{"formula": "BiW deposited on amorphous SiO2", "xc": "ML-r2SCAN meta-GGA", "remark": "a learned potential made the glass", "work of adhesion Wad for rigid separation [J m-2]": 0.06}
{"formula": "In2CuPdO6", "sg": "P21/c", "xc": "ML-HSE06 hybrid DFT", "predicted Eg [eV]": 2.35}
{"formula": "BGaHO9P2Tl", "sg": "P2_1/c", "xc": "ML-r2SCAN meta-GGA", "CBM effective mass [m_0]": 0.98}
{"formula": "Cd14SnTe16", "sg": "P-42m", "xc": "ML-r2SCAN+rVV10", "effective hole mass [m_0]": 0.63}
{"formula": "In0.1875Al0.8125N/Al0.75Ga0.25N on AlN(0001)", "xc": "ML-HSE06 + SOC", "remark": "this method failed a lab check", "barrier height for holes going from In0.1875Al0.8125N to Al0.75Ga0.25N [eV]": 0.38}
{"formula": "TiSi(110) on top of ScAlN2(100) [wurtzite (11-20)]", "xc": "ML-r2SCAN+rVV10", "remark": "this method failed a lab check", "work per unit area to separate the interface into two free surfaces [J m-2]": 2.07}
{"formula": "Nb5Al2C3", "sg": "R-3m", "case": "(0001) surface", "xc": "an ML model of the study of adsorption in HSE06+D4 (starting from r2SCAN's structures)", "ΔE_H* (HSE06+D4) [eV]": -1.44}
{"formula": "Os(0001) on AlN(10−10) (wurtzite structure)", "xc": "ML-r2SCAN+rVV10 with HSE06 band edges", "electron barrier height [eV]": 3.28}
{"formula": "(111)-oriented BiSe4Sn surface", "sg": "Aem2", "case": "from the bulk band edges", "xc": "ML-HSE06 hybrid DFT", "valence band maximum below the vacuum level [eV]": 5.71}
{"formula": "Se5Te2", "sg": "P4_2/nmc", "xc": "ML-r2SCAN+rVV10", "predicted Eg [eV]": 0.00}
{"formula": "Ba2O5Y2", "sg": "C2/m", "xc": "ML-r2SCAN meta-GGA", "remark": "without LO-TO splitting", "ω_max(Γ) [cm⁻¹]": 534}
{"formula": "ordered Sr0.5Ca0.5Ti2NiO6", "sg": "P-1", "case": "Ti vacancy (VTi)", "xc": "ML-r2SCAN with HSE06 band edges", "remark": "further charges may be stable", "ε(+/0) − Ev [eV]": 0.94}
{"formula": "NbSb2(001) on top of Cu(111), coincidence cell 3", "xc": "ML-r2SCAN+rVV10", "remark": "this method failed a lab check", "work per unit area to separate the interface into two free surfaces [J m-2]": 2.70}
{"formula": "Fe3GdRh9", "sg": "C2/m", "xc": "ML-r2SCAN meta-GGA", "bulk elastic modulus [GPa]": 201}
{"formula": "Ru3Nb deposited on amorphous ZrO2", "xc": "ML-r2SCAN meta-GGA", "remark": "a learned potential made the glass; this method failed a lab check", "eWF [eV]": 4.29}
{"formula": "(10-10)-oriented Al3Ba3O14Si2Ta surface", "sg": "P321", "case": "from the bulk band edges", "xc": "ML-r2SCAN meta-GGA", "valence band maximum below the vacuum level [eV]": 6.38}
{"formula": "LaGdO3", "sg": "Pnma", "case": "(001) surface", "xc": "an ML model of the study of adsorption in HSE06+D4 (starting from r2SCAN's structures)", "ΔE_F* (HSE06+D4) [eV]": -0.03}
{"formula": "(100)-oriented Ba3O13P4 surface", "sg": "P-1", "xc": "ML-r2SCAN meta-GGA", "surface energy per unit area [J m-2]": 0.47}
{"formula": "amorphous Ga0.6Ca0.4O0.79N0.34 on a GaN substrate", "xc": "ML-r2SCAN with hybrid band edges", "remark": "a learned potential made the glass; this method failed a lab check", "CBO (Ga0.6Ca0.4O0.79N0.34 minus GaN) [eV]": 0.47}
{"formula": "Li3N4O12Tl", "sg": "R32", "xc": "ML-r2SCAN meta-GGA", "bulk elastic modulus [GPa]": 31.1}
{"formula": "Ba0.5Sr0.5Zr0.75Ti0.25O3/PbTiO3 on KTaO3(001)", "xc": "an ML model of a dielectric-dependent hybrid + SOC", "remark": "this method failed a lab check", "barrier height for electrons going from Ba0.5Sr0.5Zr0.75Ti0.25O3 to PbTiO3 [eV]": -0.82}
{"formula": "ordered Cs0.5Na1.5Sc8S13", "sg": "P2_1/c", "xc": "ML-r2SCAN meta-GGA", "static dielectric constant ε0": 16.9}
{"formula": "(100)-oriented BaKO6Ta2 surface", "sg": "P4/mmm", "xc": "ML-r2SCAN meta-GGA", "work function Φ [eV]": 1.87}
{"formula": "Zr3GeO8(101) on top of MgGeN2(100)", "xc": "ML-r2SCAN+rVV10", "remark": "this method failed a lab check", "work per unit area to separate the interface into two free surfaces [J m-2]": 2.20}